Estimates from a network trained on simulations for real and hypothetical materials (not simulated directly)

rhombohedral Pt2Cu4PdAl in R-3m, #166
functional: ML-r2SCAN
ρ0 × λ: 13 ×10⁻¹⁶ Ω m²

orthorhombic TiRu6Si5 in Cmmm, #65
functional: ML-r2SCAN
ρ0 × λ: 44 ×10⁻¹⁶ Ω m²

Zr3Ta3Cr3Fe3B8 in P3m1
functional: ML-r2SCAN
ρ0 × λ: 33 ×10⁻¹⁶ Ω m²

hexagonal Ge2RuN in P63/mmc, #194
functional: ML-r2SCAN
ρ0 × λ: 15 ×10⁻¹⁶ Ω m²